Properties predicted by machine learning (not calculations):

Crystal & Symmetry & Case & Functional & Surface energy per unit area [J m⁻²] \\
\hline
Ba2CoTeO6 & Fm-3m & (110) surface & ML-r²SCAN+U & 1.09 \\
Sc4GaCl3 & Pm-3m & (100) surface & ML-r2SCAN meta-GGA & 0.52 \\
ZrNbN$_{2}$ & P6$_{3}$/mmc, hexagonal & (11-28) surface & ML-r2SCAN meta-GGA & 1.92 \\
YPbNbO$_{6}$ & P2$_{1}$/c, monoclinic & (031) surface & ML-r2SCAN meta-GGA & 1.00 \\
Ni$_{5}$Pd$_{4}$ & C2/m, monoclinic & (100) surface & ML-r²SCAN+rVV10 & 2.12 \\
BaGdPd$_{4}$Si$_{4}$ & P4/mmm, tetragonal & (103) surface & ML-r2SCAN meta-GGA & 1.02 \\
Ba$_{4}$CeO$_{6}$ & R-3c, rhombohedral & (11-20) surface & ML-r2SCAN meta-GGA & 0.61 \\
Ba$_{4}$PdIn & P2$_{1}$/m, monoclinic & (10-1) surface & ML-r2SCAN meta-GGA & 0.37 \\